La$_{9}$InSnTe$_{4}$P$_{6}$ (space group P1) was studied in ML-r2SCAN+rVV10, where its maximum plasma energy ħω_p equals 0.89 eV.

Within ML-r2SCAN+U+rVV10 shifted to the HSE06 gap, BaMgCdH$_{2}$ (barium magnesium cadmium hydride) (space group C2/m) is found to have a real part of the refractive index for E ∥ c at 589 nm of 3.06.

Within ML-DFT-r2SCAN, TmCdAsS (space group R-3m) is found to have an E$_{CB2}$ − E$_{CB1}$ of 0.35 eV.

a film of tetragonal InGaSb$_{2}$(100) [zincblende (110)] on cubic VFeSb(110) was studied in ML-r2SCAN+rVV10, where its interface dipole potential step ΔV equals -0.07 eV.

Within ML-r2SCAN+U, MgPuO$_{4}$ (magnesium plutonium oxide) (space group P2$_{1}$/c) is found to have a crystallographic density D$_{x}$ of 7.15 g/cm3.

LaZrSbO$_{6}$ (space group P-31c) was studied in ML-r2SCAN shifted to the HSE06 gap with spin–orbit coupling, where its double refraction at long wavelengths equals 0.070.

Within ML-r2SCAN+rVV10, C$_{8}$H$_{16}$MnN$_{8}$S$_{6}$ (space group P-1) is found to have a magnetisation μ$_{0M}$ of 0.082 T.

Ba$_{3}$ScCoS$_{6}$ (barium scandium cobalt sulfide) (space group P2$_{1}$/c) was studied in ML-r2SCAN+U, where its magnetisation μ$_{0M}$ equals 0.006 T.

Cu6SiP2 (space group P-62m) was studied in ML-DFT-r2SCAN, where its volume per atom equals 12.7 Å³/atom.

Within ML-DFT-r2SCAN, Ca$_{2}$ScInC (calcium scandium indium carbide) (space group P2/c) is found to have a solar absorptance at zero transmittance of 51.9 %.

Within ML-DFT-r2SCAN, CaTa$_{9}$Ge$_{3}$Te$_{4}$S$_{8}$ (space group C2/m) is found to have an imaginary part of the interband dielectric function at 3 eV of 10.8.

Tl$_{8}$Si$_{3}$SnSe$_{12}$ (space group C2/m) was studied in ML-r2SCAN with spin–orbit coupling, where its valence-band linear Rashba/Dresselhaus spin-splitting coefficient equals 0.0000 eV Å.

IrAl$_{4}$P (iridium aluminum phosphide) (space group I4$_{1}$/amd) was studied in ML-DFT-r2SCAN, where its bulk modulus equals 122 GPa.

Within ML-DFT-r2SCAN, the (100) surface of SrZnAsF (space group P4/nmm) is found to have an energy of occupied surface states above the valence band maximum of 0.172 eV.

Within ML-DFT-r2SCAN, Hf$_{2}$Co$_{12}$B$_{7}$ (hafnium cobalt boride) (space group P-6) is found to have a resistivity–mean free path product (ρλ) of 27.4 ×10⁻¹⁶ Ω m².

BaSrCo$_{4}$Ru$_{4}$O$_{16}$ (space group C2) (temperature: 300 K) was studied in ML-r2SCAN+U, where its median velocity of the phonons responsible for heat conduction equals 2.91 km s⁻¹.

Y$_{3}$Mn$_{2}$Cu$_{23}$Si$_{2}$ (yttrium manganese copper silicide) (space group C2/c) was studied in ML-DFT-r2SCAN, where its volume per atom equals 13.4 Å³/atom.

Cu$_{3}$CrGa$_{2}$S$_{2}$ (copper chromium gallium sulfide) (space group Cmm2) was studied in ML-DFT-r2SCAN, where its K/G equals 2.20.

La2Ti3Ni2Ga (space group Cm) was studied in ML-DFT-r2SCAN, where its lowest-energy plasmon equals 13.2 eV.

RaGeP$_{2}$ (space group I-42d) was studied in ML-DFT-r2SCAN, where its maximum g$_{33}$ over all directions equals 49 mV m/N.

Within ML-r2SCAN+rVV10, Sb2O3 (space group P21/c) is found to have a K/G of 1.236.

Y$_{2}$Bi$_{2}$Pd$_{8}$Ru$_{3}$Rh (space group P3m1) was studied in ML-DFT-r2SCAN, where its volume-normalised absorption cross-section of a small spherical particle in water over 700–1350 nm equals 3.91 μm²/μm³.

intermetallic Sc$_{9}$PaGa$_{23}$Fe$_{7}$ (space group P1) was studied in ML-DFT-r2SCAN, where its average interband ε₂ between 800 and 2500 nm equals 41.9.

Within ML-DFT-HSE06, RbMn(CO$_{3}$)F (space group P-6c2) is found to have a birefringence Δn of 0.118.

Within ML-DFT-r2SCAN, intermetallic Sr$_{4}$La$_{9}$Cu$_{3}$Sn$_{2}$ (space group P4mm) is found to have a universal elastic anisotropy index of 0.32.

Within ML-DFT-r2SCAN, HfRe2SnSeS (space group P1) is found to have a maximum g$_{33}$ over all directions of 31 mV m/N.

The rhodium self-interstitial (Rh$_\text{i}$) in CdRh$_{2}$O$_{4}$ (cadmium rhodium oxide) (space group Fd-3m) (Δμ at the growth limit of lowest defect ΔH$_{f}$) was studied in ML-r2SCAN with HSE06 band edges (remark: further charges may be stable), where its formation energy at the VBM for charge state +2 equals 2.99 eV.

Ba16Mg13Sn3Au12 (space group P63/mmc) was studied in ML-DFT-r2SCAN, where its imaginary part of the interband dielectric function at 3 eV equals 6.78.

Y$_{6}$NiSi$_{2}$S$_{14}$ (space group P3) was studied in ML-DFT-r2SCAN, where its F$_{vib}$(1000 K) equals -323 meV per atom.

intermetallic CoAl$_{3}$Pt$_{4}$ (space group Immm) was studied in ML-DFT-r2SCAN, where its ρλ figure of merit along the worst transport axis equals 34.8 ×10⁻¹⁶ Ω m².

Within ML-r2SCAN+rVV10, Fm-3m RbBr(100) on I-42d CuInSe2(101), fit 2 is found to have a shortest film–substrate distance of 2.69 Å.

Within ML-DFT-r2SCAN, intermetallic Zn$_{5}$In$_{2}$ (space group Ibam) is found to have a cohesive energy per atom of 1.67 eV atom⁻¹.